A fitted model's guesses for known or invented materials (not calculations).

ML-r²SCAN+U run on Li2Mn3GaO8 in C2/m, neutral O vacancy, O-rich finished: ΔEf = 3.0 eV
ML-r²SCAN+rVV10 run on Zn₆PbSe₈ in Fm-3m finished: E_f = -0.5 eV per atom
ML-r²SCAN+rVV10 run on nickel hexafluoroantimonate in P-1, 300 K finished: isotope-pure lattice thermal conductivity (LTC) = 2.1 W m⁻¹ K⁻¹
ML-r²SCAN run on PbTiAs2O7 in P-1 finished: bulk modulus K = 63 GPa
ML-r²SCAN+rVV10 with HSE06 band edges run on Fm-3m NiSi2(111) on Pbca HfO2(011) (remark: this method failed a lab check) finished: n-type Schottky barrier height = 1.8 eV
ML-r²SCAN run on LaSc₇Ag₃Po₂ in Fm-3m finished: plasma frequency = 1.8 eV
an ML model of a dielectric-dependent hybrid + spin-orbit coupling run on β-Al1.5Ga0.5O3/β-Al0.25In0.25Ga1.5O3 on β-Ga2O3(010) (remark: this method failed a lab check) finished: Ev(β-Al₁.₅Ga₀.₅O₃) - Ev(β-Al₀.₂₅In₀.₂₅Ga₁.₅O₃) = -0.1 eV
ML-r²SCAN with hybrid band edges run on amorphous Si0.8Dy0.2O1.38N0.35 on GaN (remark: a learned potential made the glass; this method failed a lab check; 4f levels left out) finished: Ec(Si₀.₈Dy₀.₂O₁.₃₈N₀.₃₅) - Ec(GaN) = 3.1 eV
an ML model of a dielectric-dependent hybrid + spin-orbit coupling run on junction between β-(Al₀.₇₅In₀.₂₅)₂O₃ and β-Ga₂O₃, pseudomorphic on β-In₀.₅Ga₁.₅O₃(−201) (remark: this method failed a lab check) finished: Ev(β-Al₁.₅In₀.₅O₃) - Ev(β-Ga₂O₃) = -0.2 eV
ML-r²SCAN run on Zr₃NiPdAuZn₃(0001) slab in P-6 finished: E_vac − EF = 3.9 eV
ML-r²SCAN+rVV10 with HSE06 band edges run on Bi(0001)/1L-GaTe junction (remark: this method failed a lab check) finished: n-type Schottky barrier height = 0.4 eV
ML-QSGW run on In2SnS in I-42d finished: estimated band gap = 0.5 eV
ML-HSE06 run on Sr₃GeS₄ in Pmn2₁ finished: estimated band gap = 2.8 eV
an ML model of the study of a defect (r²SCAN+rVV10, against HSE06's band edges) run on ordered CdCeSb₀.₅As₁.₅ in C2, Mgᵢ defect (remark: further charges may be stable) finished: defect formation energy at mid-gap under the most favorable growth conditions = 1.4 eV
ML-r²SCAN with HSE06 band edges run on Cu3Mg2AsO6 in R-3c, interstitial As, in the growth that favours it most (remark: further charges may be stable) finished: formation energy with the Fermi level at midgap = 6.2 eV
ML-r²SCAN+rVV10 with HSE06 band edges run on Ia-3 Sc2O3(110) on P21/c Ca3WO6(010) finished: Ev(Sc₂O₃) - Ev(Ca₃WO₆) = 0.2 eV
an ML model of the study of adsorption in HSE06 (starting from r²SCAN's structures) run on BaZr₅InN₃(130) slab in Cmcm finished: hybrid-DFT (HSE06) adsorption energy for *H = -1.3 eV
ML-r²SCAN+rVV10 run on La₄SnSb₂N₃ in Pmmm finished: bulk modulus K = 59 GPa
ML-r²SCAN+rVV10 run on Sc6As2S in C2/m, (110) surface finished: E_vac − EF = 3.3 eV
ML-r²SCAN run on BaLaCu4 in P6/mmm, (21-30) surface finished: E_vac − EF = 2.8 eV
ML-r²SCAN run on LiRu₇N₂(013) slab in Imm2 finished: E_vac − EF = 4.2 eV
ML-r²SCAN run on Zr₅Si₃(10-12) slab in P6₃/mcm finished: surface formation energy = 1.9 J m-2
ML-HSE06 run on kotoite-type manganese orthoborate finished: estimated band gap = 4.2 eV
ML-r²SCAN run on a-Si₀.₅₇Al₀.₃₆Ti₀.₀₇O₁.₈₂ (remark: a learned potential made the glass) finished: formation energy per atom = -3.0 eV per atom